Estimated by a model fitted to DFT

Calculations on C on Hf's site next to interstitial Li in monoclinic HfO2 in P21/c with ML-hybrid DFT (HSE06) (remark: shallow levels aren't counted) yield a (+2/+1) charge transition level above the VBM of 0.55 eV.
Calculations on a nearest-neighbor Ga(Zr)–Ba(Zr) pair in monoclinic zirconia in P2_1/c, No. 14 with estimated hybrid DFT (HSE06) (remark: shallow levels aren't counted) yield a (−1/−3) charge transition level above the VBM of 2.21 eV.
With ML-predicted hybrid DFT (HSE06), we obtain for a nearest-neighbor F(i)–Cu(i) pair in 4H-silicon carbide in P6_3mc, No. 186 (remark: shallow levels aren't counted) a (0/−2) charge transition level above the VBM of 3.13 eV.